Estimated by a model fitted to DFT

| Formula | Space group | System | Method | Result |
|---|---|---|---|---|
| diamond cubic Si | Fd-3m | interstitial C next to interstitial Co | surrogate HSE06 | association energy for (C_{i}-Co_{i})⁺ from C_{i}⁰ + Co_{i}⁺ (positive if bound) 0.99 eV |
| wurtzite gallium mononitride | P63mc | (N_{i}–Li_{i}) defect complex | surrogate HSE06 | association energy for (Li_{i}-N_{i})⁰ from Li_{i}⁺ + N_{i}⁻ (positive if bound) 1.4 eV |
| zinc blende gallium monoarsenide | F-43m | (N_{As}–Cd_{Ga}) defect complex | estimated HSE06 | association energy for (Cd_{Ga}-N_{As})⁻ from Cd_{Ga}⁻ + N_{As}⁰ (positive if bound) 0.49 eV |
| molybdenite (moly disulfide) | P63/mmc | (Li_{Mo}–Hf_{Mo}) defect complex | surrogate HSE06 | association energy for neutral pair from neutral constituents (positive if bound) 0.91 eV |
| hafnium zirconate | Pc | (Mn_{Zr}–C_{Hf}) defect complex, chemically ordered alloy | ML-estimated HSE06 | association energy for (C_{Hf}-Mn_{Zr})⁴⁻ from C_{Hf}²⁻ + Mn_{Zr}²⁻ (positive if bound) 0.1 eV |
| cubic indium monophosphide | F-43m | (Cu_{i}–Sc_{In}) defect complex | surrogate HSE06 | association energy for Fermi energy at the conduction band edge (positive if bound) 0.11 eV |
| zinc blende ZnSe | - | (N_{Se}–Hf_{Zn}) defect complex | surrogate HSE06 | association energy for (Hf_{Zn}-N_{Se})⁺ from Hf_{Zn}²⁺ + N_{Se}⁻ (positive if bound) 1.19 eV |
| baddeleyite (zirconium(IV) oxide) | - | (S_{O}–P_{Zr}) defect complex | ML-estimated HSE06 | association energy for Fermi level at the host's own trapped hole's level (positive if bound) 0.53 eV |
| wurtzite zinc monoxide | - | (Zn_{i}–Be_{i}) defect complex | ML-HSE06 | association energy for neutral pair from neutral constituents (positive if bound) -0.55 eV |
| corundum (aluminum(III) oxide) | - | (Ni_{Al}–C_{Al}) defect complex | surrogate HSE06 | association energy for Fermi energy at the valence band edge (positive if bound) -0.23 eV |
| hexagonal lanthanum sesquioxide | P-3m1 | (In_{La}–B_{La}) defect complex | ML-HSE06 | association energy for Fermi energy at the conduction band edge (positive if bound) 0.12 eV |
| hafnium(IV) silicate | I41/amd | (Al_{Si}–Al_{Hf}) defect complex | estimated HSE06 | association energy for neutral pair from neutral constituents (positive if bound) 1.08 eV |
| rock salt magnesium monoxide | - | (F_{i}–Al_{Mg}) defect complex | estimated HSE06 | association energy for (Al_{Mg}-F_{i})⁰ from Al_{Mg}⁺ + F_{i}⁻ (positive if bound) 0.61 eV |
| bixbyite In2O3 | Ia-3 | La on In's site next to Re on In's site | estimated HSE06 | association energy for neutral pair from neutral constituents (positive if bound) 0.24 eV |
| rutile SnO2 | P42/mnm | Ag on Sn's site next to Ag on Sn's site | ML-HSE06 | association energy for (Ag_{Sn}-Ag_{Sn})³⁻ from Ag_{Sn}²⁻ + Ag_{Sn}⁻ (positive if bound) 0.26 eV |
| 4H-SiC | P63mc | Mg on Si's site next to Pt on Si's site | ML-HSE06 | association energy for (Mg_{Si}-Pt_{Si})⁻ from Mg_{Si}⁻ + Pt_{Si}⁰ (positive if bound) 0.57 eV |
| rutile TiO2 | P42/mnm | Te on O's site next to interstitial Li | estimated HSE06 | association energy for (Te_{O}-Li_{i})³⁺ from Te_{O}²⁺ + Li_{i}⁺ (positive if bound) 0.13 eV |
| rhombohedral lanthanum aluminium oxide | - | (Sr_{Al}–As_{La}) defect complex | estimated HSE06 | association energy for (As_{La}-Sr_{Al})²⁺ from As_{La}²⁺ + Sr_{Al}⁰ (positive if bound) 1.09 eV |
| cubic diamond (carbon) | - | (Se_{C}–S_{C}) defect complex | ML-estimated HSE06 | association energy for (S_{C}-Se_{C})⁰ from S_{C}⁰ + Se_{C}⁰ (positive if bound) 2.41 eV |
| sinoite (disilicon dinitride oxide) | - | (Li_{Si}–C_{N}) defect complex | estimated HSE06 | association energy for (C_{N}-Li_{Si})²⁻ from C_{N}⁰ + Li_{Si}²⁻ (positive if bound) 0.72 eV |
| 2H-WSe2 | P63/mmc | Ca on W's site next to interstitial Be | ML-predicted HSE06 | association energy for (Ca_{W}-Be_{i})⁻ from Ca_{W}²⁻ + Be_{i}⁺ (positive if bound) 2.19 eV |
| 2H-aluminium nitride | - | (La_{Al}–In_{Al}) defect complex | ML-predicted HSE06 | association energy for neutral pair from neutral constituents (positive if bound) -0.07 eV |
| ceria (ceric oxide) | - | (K_{Ce}–Be_{Ce}) defect complex | ML-HSE06 | association energy for neutral pair from neutral constituents (positive if bound) 1.75 eV |
| monoclinic hafnium(IV) oxide | P21/c | (Sn_{Hf}–Lu_{Hf}) defect complex | estimated HSE06 | association energy for (Lu_{Hf}-Sn_{Hf})³⁻ from Lu_{Hf}⁻ + Sn_{Hf}²⁻ (positive if bound) -0.32 eV |
| romarchite (tin(II) oxide) | - | (Lu_{Sn}–C_{O}) defect complex | ML-HSE06 | association energy for (C_{O}-Lu_{Sn})³⁺ from C_{O}⁴⁺ + Lu_{Sn}⁻ (positive if bound) 1.39 eV |
| zirconium(IV) silicate | I41/amd | (N_{O}–Ge_{Si}) defect complex | ML-HSE06 | association energy for (Ge_{Si}-N_{O})⁻ from Ge_{Si}⁰ + N_{O}⁻ (positive if bound) 0.27 eV |
| beta-gallium sesquioxide | C2/m | (Na_{Ga}–N_{O}) defect complex | surrogate HSE06 | association energy for neutral pair from neutral constituents (positive if bound) 2.22 eV |
| zinc-blende SiGe | F-43m | Sb on Ge's site next to Y on Ge's site, an ordered alloy | ML-predicted HSE06 | association energy for (Sb_{Ge}-Y_{Ge})⁺ from Sb_{Ge}⁺ + Y_{Ge}⁰ (positive if bound) 0.15 eV |
| antiferrodistortive strontium titanium trioxide | - | (Si_{Ti}–Ca_{Sr}) defect complex | estimated HSE06 | association energy for neutral pair from neutral constituents (positive if bound) -0.15 eV |
| gallium(III) antimonide-I | - | (Ni_{Ga}–C_{Sb}) defect complex | ML-estimated HSE06 | association energy for (C_{Sb}-Ni_{Ga})²⁻ from C_{Sb}⁻ + Ni_{Ga}⁻ (positive if bound) -0.31 eV |
| CuAu-type InGaAs2 | - | (Mg_{In}–Be_{Ga}) defect complex, chemically ordered alloy | ML-estimated HSE06 | association energy for neutral pair from neutral constituents (positive if bound) -0.06 eV |
| cuprite (red copper oxide) | - | (N_{O}–Al_{Cu}) defect complex | ML-estimated HSE06 | association energy for (Al_{Cu}-N_{O})⁻ from Al_{Cu}⁰ + N_{O}⁻ (positive if bound) 0.26 eV |